{"formula": "Mg2RhZn intermetallic", "sg": "Pmma", "xc": "ML-DFT-r2SCAN", "θ_D [K]": 352}
{"formula": "ordered AlSn0.5Si0.5", "sg": "Pmmn", "xc": "ML-DFT-r2SCAN", "θ_D [K]": 374}
{"formula": "Zr6Ni5Sn2Sb2P", "sg": "P2", "xc": "ML-DFT-r2SCAN", "θ_D [K]": 391}
{"formula": "Sr2InSbSe5", "sg": "Pn-3", "xc": "ML-r²SCAN+rVV10", "θ_D [K]": 215}
{"formula": "Ba3CrSe2O9", "sg": "C2/m", "xc": "ML-r²SCAN+U", "θ_D [K]": 369}
{"formula": "YSn intermetallic", "sg": "Cmcm", "xc": "ML-DFT-r2SCAN", "θ_D [K]": 276}
{"formula": "Mg9Sc12CuAg2Pd3", "sg": "P-3m1", "xc": "ML-DFT-r2SCAN", "θ_D [K]": 324}
{"formula": "RuRh2Pt intermetallic", "sg": "I-4m2", "xc": "ML-DFT-r2SCAN", "θ_D [K]": 457}